- bilayer MgSiTe3: ML-r2SCAN+rVV10 (remark: this method failed a lab check) work of adhesion (W$_{ad}$) 0.244 J m-2
- NiSe$_3$ bilayer: ML-r2SCAN+rVV10 (remark: this method failed a lab check) work of adhesion (W$_{ad}$) 0.446 J m-2